Estimates for ideal, clean interfaces

Formula  Functional  Remark  Result
HoRh(110) on a Bi2Ru2O7(110) substrate  ML-estimated r2SCAN+rVV10  -  work per unit area to separate the interface into two free surfaces 3.66 J/m^2
TiTc(110) on a TiSe(10-10) substrate  ML-estimated r2SCAN+rVV10  -  work per unit area to separate the interface into two free surfaces 2.72 J/m^2
Pd2B(101) on an AlGaAs2(100) [zincblende (110)] substrate  ML-estimated r2SCAN+rVV10  this method failed a lab check: work of separation  work per unit area to separate the interface into two free surfaces 1.6 J/m^2
Bi2Al4O9(100) on a LaInO3(100) substrate  ML-estimated r2SCAN+rVV10  -  work per unit area to separate the interface into two free surfaces 0.61 J/m^2
I4/mcm Mo5Si3(101) on P21/c MoO2(010)  ML-estimated r2SCAN+rVV10  -  work per unit area to separate the interface into two free surfaces 2.37 J/m^2
Cr2AlC(10-10) on a CoSn2(100) substrate  ML-estimated r2SCAN+rVV10  -  work per unit area to separate the interface into two free surfaces 1.75 J/m^2
Ba3GeO(010) on a RbCl(100) substrate  ML-estimated r2SCAN+rVV10  -  work per unit area to separate the interface into two free surfaces 0.38 J/m^2
Pm-3n V3Si(111) on F-43m GaN(111)A  ML-estimated r2SCAN+rVV10  this method failed a lab check: work of separation  work per unit area to separate the interface into two free surfaces 4.5 J/m^2
Ir3Si(101) on a NbAs2(001) substrate  ML-estimated r2SCAN+rVV10  -  work per unit area to separate the interface into two free surfaces 3.91 J/m^2
Fe3O4(110) on a TiB2(10-11) substrate  ML-estimated r2SCAN+rVV10  -  work per unit area to separate the interface into two free surfaces 3.18 J/m^2
LaAsTe(001) on a RbTmO2(10-11) substrate  ML-estimated r2SCAN+rVV10  -  work per unit area to separate the interface into two free surfaces 0.59 J/m^2
PtSi(100) on a TaO2(101) substrate  ML-estimated r2SCAN+rVV10  -  work per unit area to separate the interface into two free surfaces 2.14 J/m^2
Fm-3m KF(100) on F-43m HoNiSb(110)  ML-estimated r2SCAN+rVV10  -  work per unit area to separate the interface into two free surfaces 0.6 J/m^2
Hf(0001) on a Ca2AsI(10-14) substrate  ML-estimated r2SCAN+rVV10  this method failed a lab check: work of separation  work per unit area to separate the interface into two free surfaces 1.23 J/m^2
Au(111) on Al2O3(01−12) (corundum structure)  ML-estimated r2SCAN+rVV10  this method failed a lab check: a work of adhesion's change between two substrates  reversible work per unit area to separate the interface into two free surfaces 0.85 J/m^2
PdP2O6(010) on a cubic SrZrO3(100) substrate  ML-estimated r2SCAN+rVV10  -  work per unit area to separate the interface into two free surfaces 0.96 J/m^2
Al(110) on a NdMg2(110) substrate  ML-estimated r2SCAN+rVV10  -  work per unit area to separate the interface into two free surfaces 2.07 J/m^2
Pm-3n Nb3Au(110) on R-3m RbLaO2(10-14)  ML-estimated r2SCAN+rVV10  this method failed a lab check: work of separation  work per unit area to separate the interface into two free surfaces 1.31 J/m^2
TaN(11-20) [P-6m2] on a polar orthorhombic ZrO2(110) substrate  ML-estimated r2SCAN+rVV10  this method failed a lab check: work of separation  work per unit area to separate the interface into two free surfaces 3.29 J/m^2
NaLuS2(10-14) on a BaSnO3(110) substrate  ML-estimated r2SCAN+rVV10  -  work per unit area to separate the interface into two free surfaces 0.96 J/m^2
Ni3P(110) on a Ti2GaN(0001) substrate  ML-estimated r2SCAN+rVV10  -  work per unit area to separate the interface into two free surfaces 4.65 J/m^2
Ga2AsP(001) [zincblende (100)] on an AgCuS(010) substrate  ML-estimated r2SCAN+rVV10  -  work per unit area to separate the interface into two free surfaces 1.19 J/m^2
rhombohedral MoS2(0001) on a RuGa2(001) substrate  ML-estimated r2SCAN+rVV10  -  work per unit area to separate the interface into two free surfaces 0.73 J/m^2
Pd3Sn(110) on a PbBrF(001) substrate  ML-estimated r2SCAN+rVV10  this method failed a lab check: work of separation  work per unit area to separate the interface into two free surfaces 0.77 J/m^2